Rough figures, taken from calculations and perturbed at random.

Using approximate DFT-HSE06, we find that the binding energy (energy cost of separating the pair) for (F$_{\mathrm{O}}$–Y$_{\mathrm{Zr}}$)′ from F$_{\mathrm{O}}^{×}$ + Y$_{\mathrm{Zr}}$′ for a complex of a fluorine substitutional on oxygen and an yttrium substitutional on zirconium (FO–YZr) in m-zirconium(IV) oxide is about 0.38 eV.
Result for the sulfur dopant replacing silicon at site 6 of atomic plane 4 (coordinated by 4 Si) at the interface between silicon and amorphous Ti$_{0.50}$Si$_{0.50}$, wide sample 8, approximate r2SCAN (VASP, relaxed) level, ΔE$_{seg}$ (bulk reference): about -1.15 eV.
Approximate DFT-HSE06 predicts the shift in band alignment of Al$_{0.25}$Ga$_{0.75}$As with respect to GaAs for Sb incorporated on the As sublattice at the Al$_{0.25}$Ga$_{0.75}$As-on-GaAs(001) interface (1.56×10¹⁴ per cm²) to be about -0.01 eV.
Modelling Sn substituting for Ge or Si at the Ge/Si(110) heterointerface (1.59×10¹⁴ per cm²) with approximate DFT-HSE06, one finds that the dopant segregation energy (interface minus Ge bulk) is about -0.05 eV.
Next is substitutional Mn on the Ga or In site at the In$_{0.5}$Ga$_{0.5}$P/GaAs(001) heterointerface (1.56×10¹⁴ per cm²), where approximate DFT-r2SCAN puts the E(solute at interface) − E(solute in bulk In$_{0.5}$Ga$_{0.5}$P) at about 0.01 eV.
Going by approximate DFT-HSE06, the migration barrier in all three dimensions for migration of the sulfur interstitial in wurtzite beryllium monoxide (charge state -2) should be 3.3 eV.
The approximate DFT-HSE06 prediction for the triple donor level (3+/2+) above E$_v$ of Zr on Hf's site next to interstitial Cu in monoclinic HfO2 (P21/c) is about 0.6 eV.
Note that the approximate DFT-HSE06 binding energy (energy cost of separating the pair) for E$_F$ at midgap for a complex of an antimony substitutional on tin and a tantalum substitutional on tin (SbSn–TaSn) in tetragonal rutile tin(IV) oxide is -0.86 eV.
For diffusion of the Cr$_{\mathrm{Al}}$-Vac$_{\mathrm{Al}}$ complex in fcc aluminium (remark: The lowest form has the vacancy as far from the guest as the definition allows, so they may repel, and be kept together only by the definition), the approximate DFT-r2SCAN E$_b$(sol–vac) (attraction positive) is 0.01 eV.
For the conduction band discontinuity ΔE$_c$ (positive if higher in In$_{0.9375}$Al$_{0.0625}$As$_{0.25}$P$_{0.75}$) of In0.6875Al0.3125As0.875P0.125/In0.9375Al0.0625As0.25P0.75 on GaSb(001), approximate HSE06 + spin-orbit coupling yields about 0.3 eV.
For reference, the approximate r2SCAN+rVV10 with HSE06 band edges n-type SBH for a trigonal SiTe$_2$(0001)/monoclinic AlGa$_3$N$_4$(010) [wurtzite (11-20)] stack (remark: this method failed a lab check: a barrier's change between two metals on one substrate) is 2.73 eV.
With exchange and correlation described by approximate DFT-r2SCAN, the migration barrier in all three dimensions for diffusion of the As$_{\mathrm{P}}$-Vac$_{\mathrm{P}}$ complex in zinc-blende gallium monophosphide (charge state -1) is 2.64 eV.
Based on approximate DFT-HSE06, the relative solute energy in bulk Si$_{0.75}$Ge$_{0.25}$ (solute in bulk Si taken as zero) for the hydrogen interstitial defect at the interface formed by Si$_{0.75}$Ge$_{0.25}$ on the (110) face of silicon (1.19×10¹⁴ per cm²) (remark: the alloy is an ordered stand-in) is estimated at 0.0 eV.
Method: approximate DFT-r2SCAN; property: migration barrier in all three dimensions; structure: migration of the lanthanum interstitial in garnet Y$_3$Al$_5$O$_{12}$ (charge state +3) (remark: r2SCAN's barrier changed by -0.34 eV from the smaller supercell to the larger, so it may not be converged in the cell's size; In r2SCAN a form with the displaced host atom further from the guest, or the host further rearranged, lies up to 0.4 eV below the lowest compact form); value: 1.2 eV.
For the conduction band discontinuity ΔE$_c$ (positive if higher in LaSF) of PbFCl-type LaSF(001)/zinc-blende ZnTe(100), approximate r2SCAN+rVV10 with HSE06 band edges yields -1.91 eV.
